These calculated values have been blurred a little, so none is exact.

Approximate DFT-HSE06 predicts the binding energy E$_{b}$ (isolated defects minus complex) for Fermi energy at the valence band edge for the Si–Cu complex ($\mathrm{Si_{Zn}}$–$\mathrm{Cu_{Zn}}$) in zincite (zinc oxide) to be 0.3 eV.
The binding energy E$_{b}$ (isolated defects minus complex) for $\mathrm{Si_{Al}}^{+}$ + $\mathrm{V_{Al}}^{+}$ -> ($\mathrm{Si_{Al}}$-$\mathrm{V_{Al}}$)$^{2+}$ obtained with approximate DFT-HSE06 for the vacancy–Si complex ($\mathrm{V_{Al}}$–$\mathrm{Si_{Al}}$) in rhombohedral perovskite lanthanum aluminate (remark: the host may rearrange around Si_Al–v_Al(+2); the host may rearrange around v_Al(+1)) is 0.68 eV.
Going by approximate DFT-HSE06, the binding energy E$_{b}$ (isolated defects minus complex) for $\mathrm{C_{B}}^{0}$ + $\mathrm{C_{B}}^{0}$ -> ($\mathrm{C_{B}}$-$\mathrm{C_{B}}$)$^{0}$ for the C–C complex ($\mathrm{C_{B}}$–$\mathrm{C_{B}}$) in h-boron nitride should be about -0.3 eV.
Entry for Ti on Si's site next to interstitial F in 4H-SiC (P63mc): approximate DFT-HSE06 binding energy E$_{b}$ (isolated defects minus complex) for Fermi energy at the conduction band edge = 0.7 eV.
The approximate DFT-HSE06 functional places the binding energy E$_{b}$ (isolated defects minus complex) for Fermi energy at the valence band edge for the Sb–Sb complex ($\mathrm{Sb_{Si}}$–$\mathrm{Sb_{Si}}$) in zinc-blende SiGe (chemically ordered alloy) at -0.38 eV.
Checked the approximate DFT-r2SCAN binding energy E$_{b}$ (isolated defects minus complex) for $\mathrm{Y_{Ge}}^{0}$ + $\mathrm{V_{O}}^{2+}$ -> ($\mathrm{Y_{Ge}}$-$\mathrm{V_{O}}$)$^{2+}$ for Y on Ge's site next to a vacancy of O in α-quartz GeO2 (P3121) (remark: a lower state of Y_Ge–v_O(+2) may be missing; Y_Ge can rearrange into a lower defect) and got 1.82 eV.
For the binding energy E$_{b}$ (isolated defects minus complex) for $\mathrm{Al_{Zr}}^{+}$ + $\mathrm{La_{Hf}}^{+}$ -> ($\mathrm{Al_{Zr}}$-$\mathrm{La_{Hf}}$)$^{2+}$ of the La–Al complex ($\mathrm{La_{Hf}}$–$\mathrm{Al_{Zr}}$) in HfZrO$_{4}$ (HZO) (Pc, chemically ordered alloy) (remark: the host may rearrange around Al_Zr–La_Hf(+2); the host may rearrange around Al_Zr(+1); the host may rearrange around La_Hf(+1)), approximate PBE0 yields about 1.40 eV.
With exchange and correlation described by approximate PBE0, the binding energy E$_{b}$ (isolated defects minus complex) for $\mathrm{Ca_{Y}}^{-}$ + $\mathrm{Ge_{Y}}^{3-}$ -> ($\mathrm{Ca_{Y}}$-$\mathrm{Ge_{Y}}$)$^{4-}$ for the Ge–Ca complex ($\mathrm{Ge_{Y}}$–$\mathrm{Ca_{Y}}$) in cubic yttrium oxide (remark: some electrons of Ca_Y–Ge_Y(-4) may be the host's own; some electrons of Ge_Y(-3) may be the host's own) is about -0.55 eV.
Applied to the Ta–Sr complex ($\mathrm{Ta_{Hf}}$–$\mathrm{Sr_{Hf}}$) in HfO$_{2}$ (hafnium oxide) (Pca2$_{1}$), approximate DFT-HSE06 gives the binding energy E$_{b}$ (isolated defects minus complex) for $\mathrm{Sr_{Hf}}^{2-}$ + $\mathrm{Ta_{Hf}}^{0}$ -> ($\mathrm{Sr_{Hf}}$-$\mathrm{Ta_{Hf}}$)$^{2-}$ as about 0.4 eV.
